Estimated by a model fitted to DFT

With ML-predicted r²SCAN+rVV10, we obtain for the cubic Ba$_3$SnO (110)/orthorhombic Hf$_3$AlN (010) interface a work per unit area to separate the interface into two free surfaces of 1.5 J m⁻².

Calculations on MgTiO$_3$ (0001) with an Y (0001) overlayer with ML-predicted r²SCAN+rVV10 (remark: this method failed a lab check: a work of adhesion's change between two substrates) yield a reversible work per unit area to separate the interface into two free surfaces of 2.3 J m⁻².

Calculations on the orthorhombic Mo$_2$C (111)/hexagonal LaZn$_5$ (11-21) interface with ML-predicted r²SCAN+rVV10 yield a work per unit area to separate the interface into two free surfaces of 3.4 J m⁻².

Calculations on Pm-3n Nb3Pt(110) on Pca21 HfO2(110) with ML-predicted r²SCAN+rVV10 (remark: this method failed a lab check: work of separation) yield a work per unit area to separate the interface into two free surfaces of 3 J m⁻².

With ML-predicted r²SCAN+rVV10, we obtain for the L12 NbRh$_3$ (100)/cubic HfB$_{12}$ (111) interface a work per unit area to separate the interface into two free surfaces of 5.7 J m⁻².

With ML-predicted r²SCAN+rVV10, we obtain for the tetragonal Ta$_2$B (101)/trigonal Ag$_2$F (10-10) interface a work per unit area to separate the interface into two free surfaces of 3.4 J m⁻².

With ML-predicted r²SCAN+rVV10, we obtain for the rhombohedral Pt$_3$Te$_4$ (0001)/cubic LaRh$_2$ (111) interface a work per unit area to separate the interface into two free surfaces of 1.8 J m⁻².

With ML-predicted r²SCAN+rVV10, we obtain for F-43m CuCl(110) on F-43m CdSe(110) a work per unit area to separate the interface into two free surfaces of 0.3 J m⁻².

With ML-predicted r²SCAN+rVV10, we obtain for Pm-3m AuZn(110) on Pnma PtSi(100) a work per unit area to separate the interface into two free surfaces of 2.5 J m⁻².

With ML-predicted r²SCAN+rVV10, we obtain for the hexagonal Mg (10-10)/cubic Mg$_2$Sn (111) interface (remark: this method failed a lab check: work of separation) a work per unit area to separate the interface into two free surfaces of 0.9 J m⁻².

Calculations on the tetragonal Zr$_2$Si (101)/tetragonal Th$_2$N$_2$Te (101) interface with ML-predicted r²SCAN+rVV10 (remark: this method failed a lab check: work of separation) yield a work per unit area to separate the interface into two free surfaces of 1.4 J m⁻².

With ML-predicted r²SCAN+rVV10, we obtain for the trigonal CaI$_2$ (0001)/antiperovskite K$_3$OI (100) interface a work per unit area to separate the interface into two free surfaces of 0.3 J m⁻².